These calculated values have been blurred a little, so none is exact

4H-SiC [P63mc], nearest-neighbour configuration of the F_C substitutional defect and the F interstitial / approximate HSE06 (remark: at or just beyond a band edge in HSE06) / 0/-1 charge-state transition energy above the VBM: 2.7 eV
HfO2 [Pca21], substitutional N on the O site in the first coordination shell of one Sc atom in place of a host Hf atom / approximate HSE06 / thermodynamic charge transition level (+2/+1) from the valence band: 2.17 eV
rutile GeO2, complex of nitrogen at an oxygen site and a H_i interstitial / approximate HSE06 (remark: N_O–H_i(+6) can rearrange into a lower defect; N_O–H_i(+6) may not be converged; N_O–H_i(+4) may not be converged; the host may rearrange around N_O–H_i(+6)) / E_C − ε(+6/+4): 3.8 eV
bixbyite Y2O3, Au in interstitial configuration in the -1 charge state / approximate r2SCAN / kinetic barrier to long-range diffusion (in all three dimensions): 1.86 eV
litharge-type SnO, diffusing Be interstitials carrying total charge +2 / approximate r2SCAN / migration energy (within the (0 0 1) plane): 0.93 eV
monoclinic ZrO2 [P21/c], vacancy left by a missing Zr atom paired with interstitial H at nearest-neighbour distance / approximate HSE06 (remark: the host may rearrange around v_Zr–H_i(0); the host may rearrange around v_Zr(-1); v_Zr can rearrange into a lower defect) / binding energy (positive if they attract) (v_Zr(-1) + H_i(+1) → v_Zr–H_i(0)): 1.63 eV
low quartz (SiO2), C in place of one O atom paired with a Mg atom occupying a Si site / approximate HSE06 (remark: the host may rearrange around Mg_Si(0)) / binding energy of the pair in charge state 0: 4.93 eV
BN, F atom at an interstitial site carrying total charge +1, zinc-blende / approximate r2SCAN (remark: r2SCAN's barrier changed by +0.38 eV from the smaller supercell to the larger, so it may not be converged in the cell's size) / rate-limiting migration barrier (in all three dimensions): 1.73 eV
In2O3, vacancy-assisted Be on In sites (with V_In) [-4], bixbyite / approximate HSE06 (remark: The guest and the vacancy have formal charges of one sign, so they may repel, and be kept together only by the definition) / migration barrier (in all three dimensions): 1.53 eV
α-Al2O3, Mg on Al's site next to a vacancy of Al / approximate HSE06 (remark: Mg_Al–v_Al can rearrange into a lower defect) / -2/-3 ionization level above the VBM: 1.68 eV
wurtzite AlN, single N vacancy adjacent to the O_N substitutional defect / approximate HSE06 / binding energy for O_N(-1) + v_N(-1) → O_N–v_N(-2): 1.45 eV
wurtzite GaN, calcium substituting for gallium / approximate HSE06 / transition level for 0/-1 relative to the VBM: 0.03 eV
hexagonal La2O3 [P-3m1], nearest-neighbour pair of Zr occupying one La site and the Si_La substitutional defect / approximate HSE06 (remark: the host may rearrange around Si_La–Zr_La(0); a level of Zr_La(0) may be missing) / binding energy with pair and constituents neutral: 1.08 eV
bulk 2H-WS2, vacancy left by a missing S atom directly beside the V_W defect / approximate HSE06 (remark: v_S–v_W(-3) may not be converged; at or just beyond a band edge in HSE06) / transition level above valence band (-2/-3): 1.78 eV
MgO [Fm-3m], nearest-neighbor pair of a missing O atom and N at an O site / approximate HSE06 / 0/-1 level, VBM-referenced: 4.54 eV
rhombohedral LaAlO3 [R-3c], complex of Mg substituting for Al and the O vacancy / approximate HSE06 / +1/0 transition level relative to the CBM (downward): 1.76 eV
zircon, ZrSiO4, nearest-neighbour configuration of La substituting for Zr and La substituting for Zr / approximate HSE06 / energy of the -1/-2 transition below the conduction band bottom: 5.96 eV
BeO [P63mc], Hf atom at an interstitial site in charge state +2, wurtzite / approximate HSE06 / migration barrier (within the (0 0 1) plane): 2.13 eV
β-Ga2O3, nearest-neighbour pair of F substituting for O and the Ti_Ga substitutional defect / approximate HSE06 / E(+2/+1) − E_VBM: 3.55 eV
Hf0.5Zr0.5O2 in hafnia's polar orthorhombic form, with Hf and Zr in alternate (001) planes, one Sr atom in place of a host Hf atom next to an interstitial H atom / approximate HSE06 / -1/-3 level below the conduction band minimum: 1.23 eV
2H-MoS2 [P63/mmc], nearest-neighbor pair of interstitial H and Re replacing a Mo atom / approximate HSE06 (remark: the donor level of Re_Mo is probably too deep) / fixed-charge binding energy for Re_Mo(0) + H_i(0) → Re_Mo–H_i(0): 0.93 eV
InGaZnO4 [P2/m], Hf on In's site next to Sn on Ga's site, an ordered alloy / approximate HSE06 (remark: Hf_In–Sn_Ga(+2) can rearrange into a lower defect) / binding energy when E_F lies at the conduction band's bottom: -0.34 eV
zinc-blende AlAs [F-43m], Te on As's site next to a vacancy of As / approximate HSE06 (remark: the host may rearrange around Te_As–v_As(-1); Te_As–v_As can rearrange into a lower defect) / binding energy (positive if they attract) (Te_As(+1) + v_As(-1) + e⁻ → Te_As–v_As(-1)): 0.75 eV
zinc-blende GaAs, As at a site normally held by Ga and the Cu_Ga substitutional defect on neighbouring sites / approximate HSE06 / fixed-charge binding energy for As_Ga(+1) + Cu_Ga(-2) → As_Ga–Cu_Ga(-1): 0.56 eV